Estimated by a model fitted to DFT

According to surrogate r2SCAN+rVV10, the hexagonal MoSe2(0001)/trigonal Pd3P2S8(0001) interface has a work of separation of 0.13 J/m². According to surrogate r2SCAN+rVV10, the tetragonal WSi2(101)/monoclinic Zn2V2O7(111) interface (remark: this method failed a lab check: work of separation) has a work of separation of 1.84 J/m². According to surrogate r2SCAN+rVV10, the tetragonal V5Si3(100)/monoclinic TaSe3(10-1) interface has a work of separation of 2.41 J/m². At the surrogate r2SCAN+rVV10 level, Cmcm ZrGe2(010) on Pa-3 PdAs2(100) shows a work of separation of 2.36 J/m². At the surrogate r2SCAN+rVV10 level, the hexagonal Nb2GaC(0001)/orthorhombic Pd3S(111) interface shows a work of separation of 4.41 J/m². At the surrogate r2SCAN+rVV10 level, the hexagonal Pd2Si(10-10)/tetragonal Zr2Ni(101) interface shows a work of separation of 3.91 J/m². At the surrogate r2SCAN+rVV10 level, the rock-salt HoS(100)/scheelite-type CaZnF4(001) interface (remark: this method failed a lab check: work of separation) shows a work of separation of 1.53 J/m². According to surrogate r2SCAN+rVV10, the ZrSi2-type HfGe2(021)/fcc Co(110) interface has a work of separation of 3.27 J/m². At the surrogate r2SCAN+rVV10 level, the cubic Fe(111)/monoclinic Zn3Mo2O9(001) interface (remark: this method failed a lab check: work of separation) shows a work of separation of 1.89 J/m². According to surrogate r2SCAN+rVV10, the orthorhombic ScGe2(021)/tetragonal Sn(110) interface has a work of separation of 1.41 J/m². According to surrogate r2SCAN+rVV10, P6/mmm ZrB2(11-20) on Pm-3m HoHg(100) has a work of separation of 3.41 J/m². According to surrogate r2SCAN+rVV10, Pm-3m MgAu(110) on Pm-3m SrHg(110) has a work of separation of 1.49 J/m². At the surrogate r2SCAN+rVV10 level, the monoclinic TaSe3(001)/cubic K2PtCl6(110) interface (remark: this method failed a lab check: work of separation) shows a work of separation of 0.21 J/m². According to surrogate r2SCAN+rVV10, the A15 Nb3Te(110)/cubic LiBr(100) interface (remark: this method failed a lab check: work of separation) has a work of separation of 0.69 J/m². According to surrogate r2SCAN+rVV10, the orthorhombic Au2O3(010)/rocksaline MgMoN2(0001) interface has a work of separation of 4.13 J/m². At the surrogate r2SCAN+rVV10 level, the rhombohedral Bi2Se3(0001)/hexagonal Mg3BN3(10-12) interface shows a work of separation of 1.04 J/m².